Calculated results with some random noise added

- TiO2 (P42/mnm), Mn interstitial in the +3 charge state, rutile, unpaired electrons: 4: approximate HSE06 diffusion barrier (along [0 0 1]) 0.68 eV
- GaSb, S_int with charge 0, zinc-blende: approximate HSE06 (remark: The final single points moved r2SCAN's barrier by -0.23 eV, so it depends on the k-points, or on which electronic state a run finds) diffusion barrier (in all three dimensions) 1 eV
- 3C-SiC, Al_Si-V_Si complex: approximate HSE06 (remark: Al_Si–v_Si(+1) can rearrange into a lower defect; Al_Si–v_Si(0) can rearrange into a lower defect; Al_Si–v_Si can rearrange into a lower defect) +1/0 charge-state transition energy above the VBM -0.17 eV
- c-Si, O interstitial in the first coordination shell of Te at a site normally held by Si: approximate HSE06 transition level for +1/0 relative to the VBM 0.99 eV
- rhombohedral LaAlO3, one Sr atom in place of a host La atom and the Mg_Al substitutional defect on neighbouring sites: approximate HSE06 position of the 0/-2 level above the VBM 0.88 eV
- rock-salt MgO, Al on the Mg site paired with Ti replacing a Mg atom: approximate HSE06 E(+2/+1) − E_VBM 3.97 eV
- diamond-cubic Ge, N-on-Ge substitution and substitutional Ga on the Ge site side by side: approximate HSE06 defect-pair binding energy for Ga_Ge(-1) + N_Ge(-1) → Ga_Ge–N_Ge(-2) 0.41 eV
- rock-salt TiN, vacancy-mediated Ni_Ti (V_Ti partner): approximate r2SCAN migration energy (in all three dimensions) 2.77 eV